Learned estimates of DFT results for real and hypothetical materials:

formula	method	remark	low-frequency dielectric constant
amorphous Ge58Sb17S13Se12	ML-r2SCAN	a learned potential made the glass	25.0
amorphous Pb0.61Zn0.24La0.15Ox	ML-r2SCAN	a learned potential made the glass	18.8
amorphous silicon aluminum barium oxynitride (Si0.72Al0.15Ba0.13O0.505N0.86)	ML-r2SCAN	a learned potential made the glass	9.1
amorphous Hf0.49La0.34Zr0.09Si0.08Ox	ML-r2SCAN	a learned potential made the glass	20.3
amorphous Al79Na13B8 oxide	ML-r2SCAN	a learned potential made the glass	7.7
amorphous W0.81Pb0.19Ox	ML-r2SCAN	a learned potential made the glass	12.9
amorphous Zr55Si38Ta7 oxide	ML-r2SCAN	a learned potential made the glass	13.2
amorphous Ir52Ta36Bi12 oxide	ML-r2SCAN	a learned potential made the glass	18.0